La5Sn3Ge2Pd10 (space group P2/c, No. 13)
functional: ML-r2SCAN meta-GGA
G-modulus: 27.3 GPa

Zr2Sb (space group Fm-3m), (111) surface
functional: ML-r2SCAN meta-GGA
E_vac − EF: 3.63 eV

junction between In0.25Al0.3125Ga0.4375N and AlN, coherently strained to (0001)-oriented GaN
functional: ML-HSE06 with spin–orbit coupling
remark: this method failed a lab check
CBO (AlN − In0.25Al0.3125Ga0.4375N): 1.65 eV

PoCl (10-1) surface (space group C2/m, No. 12)
functional: ML-r2SCAN+rVV10
E_vac − E_VBM: 5.97 eV

LiBe3Ag2P3O12 (space group Immm, No. 71)
functional: ML-r2SCAN meta-GGA
electron effective mass: 0.62 m_e

Mg2Cu6Si3 (space group Ibam, No. 72)
functional: ML-r2SCAN meta-GGA
Drude plasma energy ħΩ_p: 4.47 eV

amorphous C85Sc12Ta3 oxide
functional: an ML model of a learned potential
ρ: 3.11 g/cm³

Al2Ag3Cu (space group P4mm)
functional: ML-r2SCAN meta-GGA
intrinsic resistivity at 300 K: 6.1 uOhm cm